Formula & Symmetry & Method & Shear modulus of elasticity [GPa] \\
\hline
Sr$_{2}$TaSi$_{3}$ & Pnma & ML-DFT-r2SCAN & 39 \\
AsTe2 & P21/m & ML-r²SCAN+D4 & 11 \\
ThIrH3 & P21/m & ML-DFT-r2SCAN & 45 \\
CoSn$_{5}$Mo$_{3}$S$_{11}$ & Pnma & ML-DFT-r2SCAN & 27 \\
Li$_{3}$Zr$_{2}$Ga$_{2}$Ag$_{2}$ & R3m & ML-DFT-r2SCAN & 39 \\
BaAu$_{2}$Te$_{2}$ & I$\bar{4}$ & ML-r²SCAN+rVV10 & 11 \\
Ti3In2 & P4/m & ML-DFT-r2SCAN & 51 \\
ScZr$_{2}$In & I4/mmm & ML-DFT-r2SCAN & 45 \\
SrCu$_{3}$Tc$_{4}$O$_{12}$ & Im$\bar{3}$ & ML-r²SCAN+U & 101 \\
Cu$_{3}$SbPd$_{2}$Au$_{2}$ & I4/mmm & ML-DFT-r2SCAN & 28 \\
ordered Cs$_{0.75}$Li$_{0.25}$Ge & Pnma & ML-DFT-r2SCAN & 7 \\
Sr$_{2}$VO$_{4}$ & Cmce & ML-r²SCAN+U & 71 \\